At the ML-DFT-r2SCAN level, TaTi2C2N(0001) [P-3m1] shows an E_surf of 3.23 J/m2.

According to ML-DFT-r2SCAN, AlPdMg2(331) [Fm-3m] has an E_surf of 0.91 J/m2.

At the ML-DFT-r2SCAN level, Hf3Sb2Bi(0001) [P63/mmc] shows an E_surf of 0.86 J/m2.

According to ML-r2SCAN+rVV10, PdInIr2(221) [Fm-3m] has an E_surf of 1.98 J/m2.